ML estimates for possibly hypothetical materials (not first-principles results).

When rhombohedral Rb$_{2}$LiScBr$_{6}$ in R$\bar{3}$m is calculated with ML-r2SCAN+rVV10, the hole mass (in the ab plane) is 1.58 m_e. We ran ML-r2SCAN+U+rVV10 on rhombohedral CsBiNi$_{2}$Cl$_{8}$ in R$\bar{3}$ and found that its hole mass (in the ab plane) is 6.7 m_e. We ran ML-r2SCAN+rVV10 on trigonal Cs$_{2}$KBr$_{3}$ in P$\bar{3}$m1 and found that its hole mass (in the ab plane) is 4.2 m_e. We ran ML-r2SCAN on trigonal Ba$_{2}$PdCrO$_{6}$ in P$\bar{3}$m1 and found that its hole mass (in the ab plane) is 6.8 m_e.